Properties predicted by machine learning for possibly hypothetical materials (not first-principles results).

With ML-r2SCAN, we obtain for IrRhMg6 [Pmm2, orthorhombic] a density of electronic states at εF of 0.389 per eV per atom.
With ML-r²SCAN+rVV10, we obtain for Ni4As2SSb [P2/m, monoclinic] a density of electronic states at εF of 0.584 per eV per atom.
With ML-r2SCAN, we obtain for Ti5Ta3 [P4/mmm, tetragonal] a density of electronic states at εF of 1.22 per eV per atom.
Calculations on CuNb3C [Cmcm, orthorhombic] with ML-r2SCAN yield a density of electronic states at εF of 0.72 per eV per atom.
Calculations on ScSi2 [P6/mmm, hexagonal] with ML-r2SCAN yield a density of electronic states at εF of 0.421 per eV per atom.
Calculations on Pd10Zn3Be2La5 [P21, monoclinic] with ML-r2SCAN yield a density of electronic states at εF of 0.441 per eV per atom.
Calculations on TeCu3 [C2/m, monoclinic] with ML-r2SCAN yield a density of electronic states at εF of 0.242 per eV per atom.
With ML-r²SCAN+rVV10, we obtain for BiPd2Y [R-3m, rhombohedral] a density of electronic states at εF of 0.329 per eV per atom.